Machine-learning estimates, not calculations

[surrogate r2SCAN+rVV10] CoAl(110)–Sr-terminated SrHfO3(101) interface (remark: this method failed a lab check: a work of adhesion's change between two substrates): work of separation = 1.24 J/m²
[surrogate r2SCAN+rVV10] C2/m CuAl(001) on R-3m Bi2Te2Se(0001) (remark: this method failed a lab check: work of separation): work of separation = 0.91 J/m²
[surrogate r2SCAN+rVV10] W(110) on PtCoO2(01−12) (delafossite structure) (remark: this method has passed no lab check, and failed one on pairs that react): work of separation = 3.97 J/m²
[surrogate r2SCAN+rVV10] P-6m2 TaN(11-20) on Pm-3n W(100): work of separation = 5.27 J/m²
[surrogate r2SCAN+rVV10] Ta2N(10-10) (P-31m) deposited on ZrTe(10-11) (P-6m2): work of separation = 3.36 J/m²
[surrogate r2SCAN+rVV10] Pm-3m VTc(110) on Pmmn TaNi3(010): work of separation = 5.3 J/m²
[surrogate r2SCAN+rVV10] C2/m CuAl(001) on Ccce AuSn4(001): work of separation = 1.86 J/m²
[surrogate r2SCAN+rVV10] Ca2Sn(001) (Pnma) deposited on AlN(11-20) (P6_3mc): work of separation = 1.27 J/m²
[surrogate r2SCAN+rVV10] CaS(100) (Fm-3m) deposited on Sr3V2O8(0001) (R-3m): work of separation = 0.62 J/m²
[surrogate r2SCAN+rVV10] Cmcm TaB(111) on R-3m SrSn2As2(0001): work of separation = 1.51 J/m²
[surrogate r2SCAN+rVV10] Fm-3m Co2FeAl(111) on F-43m SiC(111)B (remark: this method failed a lab check: work of separation): work of separation = 3.95 J/m²
[surrogate r2SCAN+rVV10] TiO2(100) (P4_2/mnm) deposited on CsN3(112) (I4/mcm): work of separation = 0.58 J/m²
[surrogate r2SCAN+rVV10] Fm-3m Cu(110) on Cmce BaSiN2(010) (remark: this method failed a lab check: work of separation): work of separation = 0.6 J/m²
[surrogate r2SCAN+rVV10] RuAl(111) (Pm-3m) deposited on YMg(110) (Pm-3m): work of separation = 3.79 J/m²
[surrogate r2SCAN+rVV10] Mo(110) on B-ended MgB2(0001) (aluminium diboride structure) (remark: this method has passed no lab check, and failed one on pairs that react): work of separation = 6.21 J/m²
[surrogate r2SCAN+rVV10] TaIr3(100) (Pm-3m) deposited on SrS2(112) (I4/mcm) (remark: this method failed a lab check: work of separation): work of separation = 2.54 J/m²